Estimates, from a fitted model

Table. ML-estimated band gap [electron-volts].
LiGaGe2S0.08Se5.92, 2.5
Cs2Fe2CuAg6S7, 1.2
BiTe2, 0.16
Pr3Ge2IO8, 4.2
K2La3AgTe6, 1.8
ErFe6Se8, 0.57
cubic CsZr1.22W0.78O6 (Fd-3m), 3.6
Ni0.25Pt0.75S, 0.74
Hg3ZnSe4 (P-43m), 0.40
tetragonal Cs2TiAg2Te4 (P42/mcm), 1.5
Rb3CdBr5, 4.5
NaTa3Te2O12, 4.1
BN0.44As0.56, 1.7
Cl6ReTl2, 2.1
BaTe0.96S0.04, 3.2
SrMgAs4O12, 4.8
EuZnSnS4, 2.2
Rb0.6K1.4SiS3, 3.6
Mg4Cd3Ga6Se16, 2.6
La3Y12Co2Sb3S29, 1.4
Na2Ga2SiSe6, 2.9
TmAlO3 (Pnma), 7.9
Na2Tl2Bi6Se6O7, 1.0
B0.2C0.8, 2.8